Calculated results with some random noise added

crystal; space group; case; method; remark; result
diamond-cubic Ge; Fd-3m, #227; S(Ge)–O(i); approximate HSE06; -; E_bind for (S(Ge)-O(i))⁺¹ formed from S(Ge)⁺¹ + O(i)⁰ (positive if bound) 0.19 eV
cubic MgO; Fm-3m, #225; F(O)–F(O); approximate HSE06; -; E_bind for neutral pair from neutral constituents (positive if bound) 0.49 eV
zincblende CdTe; F-43m, #216; Cl(Te)–V(Te); approximate HSE06; the host may rearrange around Cl_Te–v_Te(+1); E_bind for Fermi level in the middle of the gap (positive if bound) -0.52 eV
2H-MoS2; P6_3/mmc, #194; P(S)–V(Mo); approximate HSE06; "P_S–v_Mo(-3) may not be converged; P_S–v_Mo can rearrange into a lower defect; v_Mo(-3) may not be converged"; E_bind for Fermi level at the conduction band minimum (positive if bound) 0.38 eV
rutile GeO2; P4_2/mnm, #136; Al(Ge)–Ga(Ge); approximate HSE06; -; E_bind for (Al(Ge)-Ga(Ge))⁻² formed from Al(Ge)⁻¹ + Ga(Ge)⁻¹ (positive if bound) -0.28 eV
4H-SiC; -; B(Si)–O(C); approximate HSE06; -; E_bind for (B(Si)-O(C))⁺¹ formed from B(Si)⁻¹ + O(C)⁺² (positive if bound) 2.44 eV
zinc-blende GaAs; F-43m; B on Ga's site next to a vacancy of Ga; approximate HSE06; "B_Ga–v_Ga can rearrange into a lower defect; v_Ga can rearrange into a lower defect"; E_bind for Fermi level at the valence band maximum (positive if bound) 0.39 eV
β-Ga2O3; C2/m, #12; Zn(Ga)–V(O); approximate HSE06; -; E_bind for (Zn(Ga)-V(O))⁻¹ formed from Zn(Ga)⁻¹ + V(O)⁰ (positive if bound) 0.35 eV
InGaZnO4; P2/m; Al on Ga's site next to Al on Zn's site, an ordered alloy; approximate HSE06; -; E_bind for neutral pair from neutral constituents (positive if bound) 0.18 eV
monoclinic HfO2; P2_1/c, #14; C(O)–F(O); approximate HSE06; -; E_bind for (C(O)-F(O))⁻¹ formed from C(O)⁻² + F(O)⁺¹ (positive if bound) 0.91 eV
alpha-SnO; P4/nmm, #129; F(O)–In(Sn); approximate HSE06; -; E_bind for neutral pair from neutral constituents (positive if bound) 0.89 eV
sinoite (Si2N2O); -; C(N)–C(N); approximate HSE06; -; E_bind for (C(N)-C(N))⁺² formed from C(N)⁺¹ + C(N)⁺¹ (positive if bound) 0.83 eV